# Predictions of a model fitted to DFT for possibly hypothetical materials (not calculations)

compound	symmetry	case	theory	remark	result
P63/mcm Sc5Si3(0001) on Cm AlGa3N4(010) [wurtzite (11-20)]	-	-	ML-r²SCAN+rVV10	this method failed a lab check	interface separation energy 2.44 J/m2
Rb3B3Se10	P-1	-	ML-r2SCAN meta-GGA	-	electron band mass 1.76 m0
Mg24AlGeSb4Au42	P-1	(011) surface	an ML model of the study of adsorption in HSE06+D4 (starting from r²SCAN's structures)	-	E$_{ads}$ of CO (HSE06+D4) -0.64 eV
monoclinic Na$_8$Ta$_9$N$_{18}$	C2/m, No. 12	-	ML-r²SCAN, quasi-harmonic to first order	-	mean linear thermal expansion coefficient at 300 K from r2SCAN 10.2 ppm/K
hexagonal CdSe(10$\bar{1}$0) covered by InAs(110)	-	-	ML-r²SCAN+rVV10	this method failed a lab check	interface separation energy 0.62 J/m2
hexagonal TiPt$_2$	P6$_3$/mmc, No. 194	-	ML-r2SCAN meta-GGA	-	estimated bandgap energy 0.00 eV
V6Sc5	P63/mmc	V migration by the interstitial mechanism, path: the easiest	ML-r²SCAN on a learned potential's paths	-	migration barrier E$_m$ 0.65 eV
melt-quenched amorphous gallium zinc indium oxide (Ga$_{0.53}$Zn$_{0.3}$In$_{0.17}$O$_{1.35}$)	-	-	ML-r2SCAN meta-GGA	a learned potential made the glass	low-frequency dielectric constant 12.6
β-Ga$_{1.25}$Al$_{0.75}$O$_3$/β-Al$_{1.5}$In$_{0.25}$Ga$_{0.25}$O$_3$ heterojunction, (001) orientation, at the in-plane lattice constant of β-AlGaO$_3$	-	-	an ML model of a dielectric-dependent hybrid + spin-orbit coupling	this method failed a lab check	E$_c$(second layer) - E$_c$(first layer) 0.18 eV
Mo$_3$Ga/BP(001) stack	-	-	ML-r²SCAN with HSE06 band edges	this method failed a lab check	Φ$_{Bn}$ 1.16 eV
In/Cd$_2$SeTe(001) stack	-	-	ML-r2SCAN meta-GGA	-	interfacial energy per unit area (γ$_{int}$) 0.02 J/m2
ScRe$_2$/Si(110) stack, with Al segregated at the interface	-	-	ML-r2SCAN meta-GGA	-	interfacial energy per unit area (γ$_{int}$) 0.18 J/m2
rhombohedral K$_3$LiPb$_3$O$_8$	R$\bar{3}$m, No. 166	-	ML-r2SCAN meta-GGA	-	electron band mass 0.43 m0
MoGe$_2$(100) contact to CrSi$_2$(10$\bar{1}$0)	-	-	ML-r²SCAN+rVV10 with HSE06 band edges	this method failed a lab check	Φ$_{Bn}$ 1.06 eV
orthorhombic Ga$_3$MnRh$_4$	Pmmm, No. 47	-	ML-HSE06 hybrid DFT	-	estimated bandgap energy 0.00 eV
Ge/In$_{0.25}$Ga$_{0.75}$As$_{0.6875}$P$_{0.3125}$ heterojunction, (001) orientation, at the in-plane lattice constant of AlAs	-	-	ML-HSE06 + spin-orbit coupling	this method failed a lab check	E$_v$(first layer) - E$_v$(second layer) 0.64 eV
(110) monoclinic Sr$_2$ZnI$_6$ surface	C2/m, No. 12	-	ML-r2SCAN meta-GGA	-	valence band maximum below the vacuum level 6.65 eV
(011) orthorhombic NaU$_2$O$_2$Br$_6$ surface	Immm, No. 71	from the bulk band edges	ML-HSE06 hybrid DFT	-	valence band maximum below the vacuum level 7.10 eV
Cu2ZrTe2Se	C2/m	at 300 K	ML-r2SCAN meta-GGA	-	isotopically pure lattice thermal conductivity 2.48 W m-1 K-1
amorphous La67Al21Hf12 oxynitride with 48% N	-	-	ML-r²SCAN+rVV10	a learned potential made the glass	formation energy -2.55 eV per atom
ZrPtGa2	Pnma	(210) surface	ML-r2SCAN meta-GGA	-	surface formation energy 1.50 J/m2
(001) tetragonal YMnTe$_4$ surface	P4/nmm, No. 129	-	ML-r²SCAN+rVV10	-	E$_{vac}$ − E$_F$ 5.33 eV
triclinic K$_8$AmAg$_2$F$_{12}$	P1, No. 1	-	ML-r2SCAN meta-GGA	-	m$_h$* 30.1 m0
(010) orthorhombic Rh$_2$Al surface	Pnma, No. 62	-	ML-r2SCAN meta-GGA	-	surface formation energy 2.21 J/m2